Estimates for ideal, clean interfaces

[ML-estimated r2SCAN+rVV10] Fm-3m Co2FeAl(111) on Fm-3m RbBr(110) (remark: this method failed a lab check: work of separation): work of separation = 0.46 J/m²